Properties predicted by machine learning for known or invented materials

Compound; Space group; Case; Method; Remark; Result
CaY₂O₄; Fd3̄m; silicon incorporated on the yttrium sublattice; ML-HSE06; further charges may be stable; (+/0) charge transition level above the VBM 4.8 eV
a-As₀.₅₅S₀.₂₉Ge₀.₁₆; -; -; ML-r2SCAN+rVV10; a learned potential made the glass; density (d) 4.0 g/cm^3
Sn₂Te₂Mo₃S₇; P2/m; -; ML-HSE06; -; estimated bandgap energy 0.3 eV
a-Ga₀.₄₉Te₀.₃₆S₀.₁₅; -; -; ML-r2SCAN with HSE06's shift; "a learned potential made the glass; this method failed a lab check"; estimated Tauc gap 1.2 eV
ScB₂(0001) (P6/mmm)/CaAl₄O₇(110) (C2/c) Schottky contact; -; -; ML-r2SCAN+rVV10 with HSE06 band edges; this method failed a lab check; electron Schottky barrier 1.1 eV
tin in tungsten at 600 K; -; -; ML-r2SCAN; -; segregation free energy at grain boundaries (ΔF_seg) -1.5 eV
SiS15O32; Cm; -; ML-HSE06+D3; -; estimated bandgap energy 4.4 eV
NbWSnSi₃; P4mm; -; ML-r2SCAN; -; estimated bandgap energy 0.0 eV
a-Mg₀.₇₇Zr₀.₂₃Ox; -; -; ML-r2SCAN+rVV10; a learned potential made the glass; density (d) 3.7 g/cm^3
CsSiReN₄(0001) slab; P3̄; -; ML-r2SCAN+rVV10; -; E_vac − E_VBM 4.0 eV
Li₄Ca₂MgGe₂N₆; C2/m; -; ML-DD-r2SCANH with spin-orbit coupling; -; estimated bandgap energy 4.8 eV
Ge21H14F2O2; P-1; -; ML-r2SCAN+rVV10; -; effective mass of electrons 0.6 m_e
Immm V3B4(001) on P-1 Te3SeO8(001); -; -; ML-r2SCAN+rVV10 with HSE06 band edges; this method failed a lab check; electron Schottky barrier 1.6 eV
InBr(010) (Cmcm)/HfS₂(0001) (P3̄m1) interface, fit 2; -; -; ML-r2SCAN+rVV10 with HSE06 band edges; -; hole barrier from the film into the substrate 1.6 eV
a-Co₀.₆₄W₀.₂₇N₀.₀₉ (mass density 2.191 g cm⁻³); -; -; ML-r2SCAN+rVV10; a learned potential made the glass; Young's modulus 200 GPa
Sr₃Ta₄Al₄Co₂; P4̄m2; -; ML-r2SCAN; -; estimated bandgap energy 0.0 eV
a-Si₀.₇₉Ge₀.₁₂Al₀.₀₉Ox; -; -; ML-r2SCAN+rVV10; a learned potential made the glass; Young's modulus 66 GPa
Cu(100) (Fm3̄m)/BaCu₂Se₂(100) (Pnma) Schottky contact, fit 2; -; -; ML-r2SCAN+rVV10 with HSE06 band edges; this method failed a lab check; electron Schottky barrier 0.9 eV
ScHfSi; Fmmm; (100) surface; ML-r2SCAN; -; work function 3.7 eV
double-layer Nb₂CuSe₄; -; -; ML-r2SCAN+rVV10; this method failed a lab check; interlayer separation energy 0.40 J m⁻²
ordered MgTe₀.₈S₀.₂; P3m1; neutral tellurium vacancy, Te-rich; ML-r2SCAN+rVV10; -; defect formation energy 3.4 eV
Cs₃P₄OCl₆F₇; P1; -; ML-HSE06; -; ε_inf 2.3
Er₃Al₄Ga₂(112̄0) slab; R3m; -; ML-r2SCAN; -; work function 4.1 eV
Ce₄Co₂Sn₅; P1; -; ML-r2SCAN; -; bulk elastic modulus 60 GPa
ordered Rb₂Hf₁.₅Ti₀.₅Si₃O₁₁; P6₃/m; temperature: 300; ML-r2SCAN; -; direction-averaged phonon thermal conductivity of the isotopically pure crystal at 300 K from the Boltzmann transport equation with r2SCAN 1.8 W/m·K
amorphous Al50Si26Ti24 oxide; -; -; ML-r2SCAN with HSE06's shift; "a learned potential made the glass; this method failed a lab check"; estimated Tauc gap 4.4 eV
CoPtGa2Te6; P-3m1; (0001) surface; ML-r2SCAN+rVV10; -; surface energy σ 0.2 J m⁻²
Zn₂Mn₃O₈; P4₃32; -; ML-r2SCAN+U; -; effective mass of electrons 1.3 m_e
Ni5Ga; Cmmm; (100) surface; ML-PBEsol; -; surface energy σ 2.4 J m⁻²
rock salt-type NaF(110)–Au(001) interface; -; -; ML-r2SCAN+rVV10 with HSE06 band edges; -; electron Schottky barrier 4.5 eV
InTa₇O₁₉; P6̄c2; -; ML-r2SCAN; without LO-TO splitting; highest Γ-point phonon frequency 976 cm-1
Cu₃Se₂; R32; -; ML-r2SCAN; -; formation energy -0.2 eV/atom